Machine-learning estimates, not calculations

| Compound | Symmetry | System | Theory | Remark | Result |
|---|---|---|---|---|---|
| baddeleyite-type HfO2 | - | Fe_Hf–Ni_Hf center | estimated HSE | shallow levels aren't counted | (-4/-5) defect level above the top of the valence band 5.49 eV |
| hexagonal La2O3 | - | Ga_O–Hf_La center | surrogate HSE | shallow levels aren't counted | (0/-1) defect level above the top of the valence band 4.08 eV |
| GaAs | - | C_As–Nb_Ga center | ML-predicted HSE | shallow levels aren't counted | (+1/0) defect level above the top of the valence band 0.7 eV |
| HfSiO4 | I4_1/amd | La_Hf–Na_Si center | surrogate HSE | shallow levels aren't counted | (+2/+1) defect level above the top of the valence band 0.12 eV |
| diamond cubic Si | Fd-3m | Au on Si's site next to Pt on Si's site | ML-predicted HSE | shallow levels aren't counted | (-1/-2) defect level above the top of the valence band 1.04 eV |
| anatase TiO2 | - | Si_O–H_i center | ML-predicted HSE | shallow levels aren't counted | (+1/-1) defect level above the top of the valence band 3.13 eV |
| rutile SnO2 | P42/mnm | Hf on Sn's site next to interstitial O | ML-predicted HSE | shallow levels aren't counted | (0/-2) defect level above the top of the valence band 2.64 eV |
| sinoite (Si2N2O) | - | Sn_Si–Mn_i center | ML-HSE | shallow levels aren't counted | (0/-1) defect level above the top of the valence band 4.33 eV |
| diamond-cubic Ge | Fd-3m | O on Ge's site next to interstitial Ni | estimated HSE | shallow levels aren't counted | (0/-1) defect level above the top of the valence band 0.58 eV |
| InP | - | C_P–Li_In center | surrogate HSE | shallow levels aren't counted | (+1/0) defect level above the top of the valence band 0.12 eV |
| rhombohedral LaAlO3 | R-3c | Mg on La's site next to Na on La's site | estimated HSE | shallow levels aren't counted | (+1/0) defect level above the top of the valence band 0.33 eV |
| molybdenite (MoS2) | P6_3/mmc | Re_Mo–S_i center | ML-predicted HSE | shallow levels aren't counted | (0/-1) defect level above the top of the valence band 1.16 eV |
| h-BN | P63/mmc | O on N's site next to interstitial Mn | ML-predicted HSE | shallow levels aren't counted | (0/-1) defect level above the top of the valence band 5.36 eV |
| InGaZnO4 | P2/m | Si_O–Sr_In center, ordered alloy structure | ML-predicted HSE | shallow levels aren't counted | (-1/-2) defect level above the top of the valence band 2.93 eV |
| romarchite (SnO) | - | C_Sn–Co_i center | estimated HSE | shallow levels aren't counted | (+2/+1) defect level above the top of the valence band 0.44 eV |
| ceria (CeO2) | Fm-3m | Be on Ce's site next to interstitial Li | ML-HSE | shallow levels aren't counted | (+2/+1) defect level above the top of the valence band 0.68 eV |